A fitted model's guesses for known or invented materials (not first-principles results)

[ML-HSE] C10H8MnN6O4S2 in P-1, (1-11) surface, from the bulk band edges: ionization potential = 5.94 eV
[ML-r²SCAN] Rb2Ag17 in Fmmm, (010) surface: adsorption energy of OH by r2SCAN = -0.70 eV
[ML-r²SCAN] PtCrTiO₆ in P4₂nm, No. 102, Cr–Ti antisite pair, charge: 0: energy to exchange two nearby atoms = -0.12 eV
[ML-r2SCAN+rVV10] Li₂Te·2H₂O in Cmmm, No. 65: hole mass = 1.07 m_e
[ML-r2SCAN+rVV10] As₃Te₂Se₂ in C2/m, No. 12, (201̄) face: surface energy = 0.22 J/m2
[ML-r²SCAN] MoMnAl₂ in P4mm, No. 99: resistivity at 300 K = 24.4 μΩ cm
[ML-r²SCAN] Ag₂PSe₃ in C2/m, No. 12, (001) face: surface energy = 0.16 J/m2
[ML-HSE] Pb₂H₃Cl in P3̄m1, No. 164, (101̄0) face, from the bulk band edges: ionization potential = 5.29 eV